{"formula": "Na5Nd4Si4O16F", "sg": "I-4, #82", "case": "Mg_Nd", "xc": "ML-DFT-HSE06", "remark": "further charges may be stable; 4f levels left out", "transition level above valence band (0/-1) [eV]": 1.00}
{"formula": "LuAlO3", "sg": "P21/m", "case": "C on O's site", "xc": "ML-r2SCAN with HSE06 band edges", "remark": "further charges may be stable", "transition level above valence band (0/-1) [eV]": 3.46}
{"formula": "PON (phosphorus oxynitride)", "sg": "Pnma, #62", "case": "O_i", "xc": "ML-r2SCAN with HSE06 band edges", "remark": "further charges may be stable", "transition level above valence band (0/-1) [eV]": 3.28}
{"formula": "SrMg2S3", "sg": "P-3m1, #164", "case": "N_S", "xc": "ML-DFT-HSE06", "remark": "further charges may be stable", "transition level above valence band (0/-1) [eV]": 0.99}